These calculated values have been blurred a little, so none is exact.

Using approximate HSE06+SOC, we find that the change in electron barrier height (ΔΦB,n) for sample 4 of the Si0.5Ge0.5/amorphous Ti0.50(Si,Ge)0.50 junction with Si replaced by B at site 2 of plane 2 (neighbour shell of 1 Ti, 1 Ge and 3 Si) is about -0.04 eV.
Q: What is the approximate HSE06 binding energy (positive = bound) for neutral defects for an Al atom occupying a Zr lattice site next to a Mg atom occupying a Zr lattice site in m-ZrO2 (remark: the host may rearrange around Al_Zr–Mg_Zr(0))? A: about 1.3 eV.
With the approximate HSE06 functional, the binding energy (positive = bound) for (Mg_In-Se_P)× from Mg_In′ + Se_P• for a Mg atom occupying an In lattice site next to a Se atom occupying a P lattice site in cubic InP (F-43m) works out to 0.55 eV.
This section concerns Ca on La's site next to N on O's site in rhombohedral LaAlO3 (R-3c) (remark: the host may rearrange around Ca_La–N_O(0)), whose binding energy (positive = bound) for neutral defects in approximate HSE06 is 1.3 eV.
Result for interstitial Mn diffusion in Li1 O3 Ta1 (R3c, rhombohedral, q = +2, unpaired electrons: 5), approximate HSE06 level, migration barrier for 3D percolation: 2.77 eV.
For the binding energy (positive = bound) for neutral defects of an As substitutional next to a Mg substitutional in diamond (C), approximate HSE06 yields about 5.3 eV.
The short answer is that the approximate r²SCAN+rVV10 with HSE06 band edges CBO (GeI2 relative to HfNBr) for 1L-GeI2/1L-HfNBr is 0.5 eV.
Next is 1L-WSeS/1L-MoTe2, where approximate r²SCAN+rVV10 with HSE06 band edges puts the CBO (WSeS relative to MoTe2) at about -0.47 eV.
In the approximate r²SCAN description of interstitial Ge diffusion in Hf1 O4 Si1 (I41/amd, zircon-type, q = +4) (remark: r2SCAN's barrier changed by +0.46 eV from the smaller supercell to the larger, so it may not be converged in the cell's size), the upper-bound estimate of the three-dimensional migration energy barrier is 2.24 eV.
The approximate HSE06 binding energy (positive = bound) for neutral defects for a Li atom occupying a Ga lattice site next to a Sn atom occupying a Ga lattice site in wurtzite GaN (P63mc) is 3.3 eV.
Entry for an In substitutional next to a N substitutional in c-Si: approximate r²SCAN E_rel (lowest found at r = 3.85 Å, q = 0, zero at the nearest pair) = 1.65 eV.
The entry for interstitial Fe diffusion in Ge (Fd-3m, diamond-cubic, q = +1, unpaired electrons: 3) (remark: The search reached its limit of time before it had tried every likely hop, so a lower path is likelier than usual) records the approximate r²SCAN migration barrier for 3D percolation as 0.33 eV.
